Estimates, from a fitted model

For each compound: ML-estimated microhardness [GPa]; ML-estimated enthalpy of formation [eV atom⁻¹]; ML-estimated thermal conductivity [W/(m K)]; ML-estimated Debye temperature [K]; ML-estimated melting temperature T_m [K]
LuRe2SiS is 9.3 -0.78 10 274 2300
Ca3Bi is 1.40 -0.68 1.6 224 1500
HfNbMoTiZrC5 is 24.3 -0.79 15 650 2900
Zr2YO is 4.96 -1.62 17 323 1900
TbZr2Si2 is 7.5 -0.89 20 391 2300
NaMgN is 5.7 -0.54 6.6 591 1300
Ta0.97Re0.03 is 1.96 -0.04 38 263 3100
GdHoTiMn2Si3 is 7.3 -0.73 4.1 404 1800
Ba2.98Y0.02Sb2 is 1.37 -1.19 0.78 159 1600
PtSn0.85Sb0.108Li0.012In0.035 is 5.6 -0.54 16 216 1300
TiSb2O7 is 9.6 -2.04 6.2 535 1600
CoB6 is 22.8 -0.12 32 966 1800
CoY2O4 is 8.7 -3.14 3.8 460 2200
Y2MgSi2 is 6.6 -0.77 16 448 1900
Al2Ga5N7 is 16.3 -0.99 34 685 2300
SrMgCuO3 is 7.8 -2.30 3.3 501 1900
P3Se4Pb is 1.31 -0.23 0.9 183 840
Mg2Cu11 [Pm-3] is 3.28 -0.06 180 334 1200
Mn6Fe3Sn4 is 3.95 -0.05 5.0 300 1200
Fe0.9Ni0.1 is 2.67 -0.01 54 421 1600
Ta2SnC is 4.41 -0.45 31 297 2300
TePRh is 11.7 -0.62 14 390 1600
Mg4Hg7 is 1.23 -0.19 43 147 670
BMn3 is 13.0 -0.26 10 571 1600
Co1.51Cr0.49FeGe is 6.3 -0.22 15 394 1500
Ta0.8Mn2.2 is 8.8 -0.14 9 378 1800
Mn1.46Rh0.54 is 4.58 -0.25 17 404 1600
Co2CuTe3 is 2.70 -0.21 10 238 1100
ZrCo2In is 7.6 -0.39 27 362 1700
Tb2BIr2Pd4 is 6.0 -0.77 17 249 1700
ZnGdAuS3 [Cmcm] is 2.22 -1.26 1.1 220 1400
YbMg2Sn2 is 2.74 -0.49 6.2 236 1200